Estimates, from a fitted model

# ML-estimated transverse sound velocity [mm/μs]; ML-estimated highest zone-center phonon frequency [cm^-1]; ML-estimated bulk modulus [GPa]; ML-estimated shear modulus [GPa]; ML-estimated Debye temperature Θ_D [K]
Zr0.72Y0.4Ir0.98Sb0.9: 2.4 230 153 65 260
LuNi0.93Co0.07Sb: 2.6 210 107 62 310
Mn3S: 3.0 380 101 57 390
Ti0.97Nb0.03C: 6.2 590 244 193 920
K8Zn16.23Cu1.77Sb28: 1.9 210 37.4 19.0 210
Ag2KSb (#225): 1.3 160 34.2 11.0 150
CNb2Pb: 2.6 620 165 70 300
V0.2Be0.8: 6.4 750 138 127 910